Estimated by a model fitted to DFT

We ran ML-estimated HSE06 on an I_{O}-Ba_{Hf} pair in baddeleyite-type hafnium oxide (remark: shallow levels aren't counted) and found that its (+3/+1) defect level above the top of the valence band is 1.3 eV.